Estimates, from a fitted model

For each compound: ML-estimated band gap energy [electron volts]; ML-estimated Young's modulus [GPa]
Eu2 Mn1 O20 Se5: 2.65 60
GdK3Sb2Se8: 1.50 24.4
Ba1 Mg1 Na2 O8 V2: 3.67 101
B1 F2 O3 Rb1 Zn2: 6.07 51
Ti0.01V2Sn0.99O7: 2.76 80
Cr1 Cs4 In3 Se7: 1.57 25.1
GaAs0.92Bi0.08: 0.93 104
Gd1 La1 O8 V2: 3.48 108